Estimates for ideal, clean interfaces

tetragonal Ti5Te4(100)/orthorhombic ScGe(111) by surrogate r²SCAN+rVV10 -> interfacial work of separation 0.8 J m-2
Pm-3m ScRh3(111) on Fdd2 PtF4(100) by surrogate r²SCAN+rVV10 (remark: this method failed a lab check: work of separation) -> interfacial work of separation 2.9 J m-2
cubic CsPbCl3(100)/cubic Si(100) by surrogate r²SCAN+rVV10 -> interfacial work of separation 0.5 J m-2
Fm-3m Pt(100) on I41/amd Zr9S2(001) by surrogate r²SCAN+rVV10 -> interfacial work of separation 6.2 J m-2